{"formula": "TiRbGeAs", "sg": "P4/nmm", "case": "(001) surface", "xc": "an ML model of the study of adsorption in HSE06 (starting from r2SCAN's structures)", "ΔE_S* (HSE06) [eV]": -0.90}
{"formula": "triclinic KNa7Cd8P8S32", "sg": "P-1", "case": "at a temperature of 300 K", "xc": "ML-r2SCAN", "lattice thermal conductivity κ_pure of isotopically pure material [W/mK]": 0.47}
{"formula": "SrCoCeO6", "sg": "I4122", "xc": "ML-r2SCAN", "electron effective mass m* [m0]": 18.8}
{"formula": "PbTiO3/PbHfO3 heterostructure, pseudomorphic on LaScO3(001)", "xc": "an ML model of a dielectric-dependent hybrid+SOC", "remark": "this method failed a lab check", "conduction-band edge of PbHfO3 above that of PbTiO3 [eV]": 0.84}
{"formula": "tetragonal AgAlS2", "sg": "P-4m2", "case": "(001) surface, from the bulk band edges", "xc": "ML-HSE06", "ionisation energy [eV]": 5.45}
{"formula": "monoclinic Cs6Mg3Zr3Ni5O18", "sg": "P2/c", "xc": "ML-r2SCAN+U", "electron effective mass m* [m0]": 12.4}
{"formula": "orthorhombic Ba2SbSe3", "sg": "Immm", "case": "(013) surface", "xc": "ML-r2SCAN+rVV10", "E_surf [J/m^2]": 0.39}
{"formula": "MoO2(10-1) [P2_1/c] on a ZnS(110) [F-43m] substrate", "xc": "ML-r2SCAN+rVV10 with HSE06 band edges", "remark": "this method failed a lab check", "Schottky barrier height for electrons [eV]": 1.95}
{"formula": "rhombohedral InPF6", "sg": "R-3", "xc": "ML-r2SCAN", "high-frequency dielectric constant ε∞": 2.40}
{"formula": "tetragonal Li2Zn5TiS8", "sg": "P-4", "case": "(101) surface, from the bulk band edges", "xc": "ML-r2SCAN", "ionisation energy [eV]": 6.22}
{"formula": "Sb(0001) on B-ended AlB2(0001) (aluminium diboride structure)", "xc": "ML-r2SCAN+rVV10", "remark": "this method failed a lab check", "work of separation W_sep [J/m^2]": 0.71}
{"formula": "Cs7IrPTe4F23", "sg": "P1", "xc": "ML-r2SCAN+rVV10", "heat of formation [eV atom⁻¹]": -2.54}
{"formula": "Cs3LiHf2Se6", "sg": "C2/m", "case": "(021) surface", "xc": "ML-r2SCAN", "E_surf [J/m^2]": 0.28}
{"formula": "RhRu on amorphous HfO2", "xc": "ML-r2SCAN", "remark": "a learned potential made the glass; this method failed a lab check", "effective metal work function [eV]": 4.50}
{"formula": "NiRh on top of a-Al2O3, with 7 interfacial O atoms per nm²", "xc": "ML-r2SCAN", "remark": "a learned potential made the glass", "work per unit area to separate the interface without relaxation [J/m^2]": 1.75}
{"formula": "cubic Mn6Co2SnBr18", "sg": "I23", "xc": "ML-HSE06", "estimated energy gap [eV]": 2.99}
{"formula": "tetragonal TiAg6In", "sg": "P4/mmm", "xc": "ML-r2SCAN", "estimated energy gap [eV]": 0.00}
{"formula": "monoclinic MgMnFe4CoO10", "sg": "P2_1", "case": "O_i center", "xc": "ML-r2SCAN with HSE06 band edges", "remark": "further charges may be stable", "transition level ε(+1/0) measured from the VBM [eV]": 0.81}
{"formula": "monoclinic Be2SiO2NF", "sg": "P2_1/m", "case": "(10-1) surface", "xc": "ML-r2SCAN", "ionisation energy [eV]": 6.78}
{"formula": "CaHfO3/SrSn0.75Ti0.25O3 heterostructure, pseudomorphic on KNbO3(001)", "xc": "an ML model of a dielectric-dependent hybrid+SOC", "remark": "this method failed a lab check", "conduction-band edge of SrSn0.75Ti0.25O3 above that of CaHfO3 [eV]": -1.41}
{"formula": "melt-quenched amorphous lanthanum zirconium hafnium oxide (Zr/(La+Zr+Hf) = 0.36, Hf/(La+Zr+Hf) = 0.28)", "xc": "ML-r2SCAN+rVV10", "remark": "a learned potential made the glass", "formation energy E_f [eV atom⁻¹]": -3.74}
{"formula": "In0.3125Al0.6875P/Ge heterostructure, pseudomorphic on GaAs(001)", "xc": "ML-HSE06+SOC", "remark": "this method failed a lab check", "conduction-band edge of Ge above that of In0.3125Al0.6875P [eV]": 0.06}
{"formula": "La3Mg3ScGa9", "sg": "P2/m", "xc": "ML-r2SCAN", "modulus of rigidity (G) [GPa]": 40.2}
{"formula": "monoclinic BaP3", "sg": "C2/m", "case": "Ge_P center", "xc": "ML-HSE06", "remark": "further charges may be stable", "transition level ε(0/−1) measured from the VBM [eV]": 0.41}
{"formula": "MgS0.375Se0.625/InAs0.8125P0.1875 on InP(001)", "xc": "ML-HSE06+SOC", "remark": "this method failed a lab check", "valence-band edge of MgS0.375Se0.625 above that of InAs0.8125P0.1875 [eV]": -1.92}
{"formula": "Sr-gehlenite (Sr2Al2SiO7)", "sg": "Cmm2", "case": "(010) surface", "xc": "ML-r2SCAN", "ionisation energy [eV]": 4.10}
{"formula": "cubic Mn3Co9Si4", "sg": "Pm-3m", "case": "vacancy-mediated Co self-diffusion, path: the easiest", "xc": "ML-r2SCAN on a learned potential's paths", "diffusion barrier [eV]": 1.82}
{"formula": "melt-quenched amorphous hafnium zinc calcium oxide (Zn/(Hf+Zn+Ca) = 0.28, Ca/(Hf+Zn+Ca) = 0.13)", "xc": "ML-r2SCAN+rVV10", "remark": "a learned potential made the glass", "elastic modulus (E) [GPa]": 122}
{"formula": "RbPrSe4", "sg": "P4/nbm", "xc": "ML-r2SCAN+rVV10", "heat of formation [eV atom⁻¹]": -1.39}
{"formula": "CaMg9Zr4O18", "sg": "P-1", "case": "interstitial O", "xc": "ML-DD-RSH-CAM", "remark": "further charges may be stable", "transition level ε(0/−1) measured from the VBM [eV]": 4.18}
{"formula": "YZn3/AlN(0001) contact", "xc": "ML-r2SCAN with HSE06 band edges", "remark": "this method failed a lab check", "Schottky barrier height for electrons [eV]": 2.48}
{"formula": "Rb2CaH4(001) [I4/mmm] with a HfSe3(001) [P2_1/m] overlayer", "xc": "ML-r2SCAN+rVV10 with HSE06 band edges", "valence-band edge of HfSe3 above that of Rb2CaH4 [eV]": -0.06}